Estimates for ideal, clean interfaces

## Bi2O3 (10-1) (P21/c) deposited on ZnAs2 (100) (P21/c)
ML-r2SCAN+rVV10 results
work of separation W_sep: 0.59 J m-2

## SrCaGe (001) (Pnma) deposited on ZrO2 (111) (Fm-3m)
ML-r2SCAN+rVV10 results
work of separation W_sep: 0.82 J m-2

## Au (110) (Fm-3m) deposited on C (0001) (P63/mmc)
ML-r2SCAN+rVV10 results
work of separation W_sep: 0.51 J m-2

## PtTe (0001) (R-3m) deposited on Sr3GeO (100) (Pnma)
ML-r2SCAN+rVV10 results
remark: this method failed a lab check: work of separation
work of separation W_sep: 1.14 J m-2

## V (110)–C-terminated antiperovskite-type Ti3AlC (001) interface
ML-r2SCAN+rVV10 results
remark: this method has passed no lab check, and failed one on pairs that react
work of separation W_sep: 4.32 J m-2

## P4/mbm Nb3Si2(110) on P63/mmc MoS2(0001)
ML-r2SCAN+rVV10 results
remark: this method failed a lab check: work of separation
work of separation W_sep: 1.2 J m-2

## Pd2B (010) (Pnnm) deposited on MgSe2 (110) (Pa-3)
ML-r2SCAN+rVV10 results
remark: this method failed a lab check: work of separation
work of separation W_sep: 1.63 J m-2

## Gd2BiO2 (101) (I4/mmm) deposited on FePt (001) (P4/mmm)
ML-r2SCAN+rVV10 results
work of separation W_sep: 2.44 J m-2

## Im-3m Ta(100) on C2221 Y3TaO7(010)
ML-r2SCAN+rVV10 results
remark: this method failed a lab check: work of separation
work of separation W_sep: 1.48 J m-2

## P-3m1 TiTe2(0001) on Cmcm DyCl3(021)
ML-r2SCAN+rVV10 results
remark: this method failed a lab check: work of separation
work of separation W_sep: 0.14 J m-2

## LaMg2 (100) (Fd-3m) deposited on CdZnTe2 (001) (P-4m2) [zincblende (100)]
ML-r2SCAN+rVV10 results
remark: this method failed a lab check: work of separation
work of separation W_sep: 1.81 J m-2

## Pnma YScO3(001) on F-43m AlAs(110)
ML-r2SCAN+rVV10 results
work of separation W_sep: 2.04 J m-2